crystal & space group & case & functional & remark & result \\
\hline
La2Sc3B2C10 & Pc & - & ML-HSE06 & - & estimated band gap E$_g$ 0.00 eV \\
amorphous (GeO$_2$)$_{0.608}$(Al$_2$O$_3$)$_{0.266}$(BaO)$_{0.127}$ & - & - & ML-r2SCAN with HSE06's shift & a learned potential made the glass; this method failed a lab check & estimated Tauc band gap 4.72 eV \\
Sr$_3$FeSbO$_7$ & I4mm & - & ML-r2SCAN+U and HSE06 & - & high-frequency relative permittivity 3.87 \\
Fm-3m Pt(100) on I4/mmm Gd2BiO2(103) & - & - & ML-r2SCAN+rVV10 & this method failed a lab check & work of separation per unit area 2.55 J/m^2 \\
Ce-Cu-Sn compound CeCuSn & P6$_3$mc & - & ML-HSE06 & - & estimated band gap E$_g$ 0.00 eV \\
Ta-Ni-Zn compound Ta$_5$NiZn$_2$ & P$\bar{4}$m2 & (112) surface plane & ML-r2SCAN & - & surface energy per unit area 2.35 J/m^2 \\
Ca$_6$ScS$_8$ (calcium scandium sulfide) & Fm$\bar{3}$m & - & ML-r2SCAN & - & ω$_p$ 1.46 eV \\
Rb$_2$K$_2$Sb$_2$O$_5$ & Cm & - & ML-r2SCAN & - & conduction-band effective mass 1.52 m_e \\